monolayer antimonene in contact with Co(10-10)
functional: ML-r²SCAN+rVV10
unrelaxed interfacial cleavage energy: 2.33 J/m^2

Y(0001) on top of NiGe(111) (MnP type)
functional: ML-r²SCAN+rVV10
remark: this method failed a lab check
work of separation: 3.32 J/m^2

inverse spinel MgAl2O4 in P4122, no. 91, oxygen self-interstitial
functional: ML-r²SCAN with HSE06 band edges
remark: further charges may be stable
(0/-) acceptor level above the valence band: 4.20 eV

RuAl(100) [Pm-3m] deposited on Dy(0001) [P63/mmc], fit 2
functional: ML-r²SCAN+rVV10
remark: this method failed a lab check
work of separation: 4.96 J/m^2

Pd2ZnO4 in Fd-3m, no. 227
functional: ML-DFT (r2SCAN)
predicted bandgap energy: 0.00 eV

FrLiMgSe2 (112) surface in I-4m2, no. 119, from the bulk band edges
functional: ML-hybrid DFT (HSE06)
ionization potential (IP): 5.45 eV

Sr3Co2Sn4 in C2/m, no. 12
functional: ML-DFT (r2SCAN)
modulus of rigidity (G): 27.6 GPa

In0.9375Al0.0625As0.875Sb0.125/GaAsP (P content 37.5%), pseudomorphic on InP(001)
functional: ML-HSE06 with spin–orbit coupling
remark: this method failed a lab check
conduction band offset (GaAs0.625P0.375 relative to In0.9375Al0.0625As0.875Sb0.125): 0.46 eV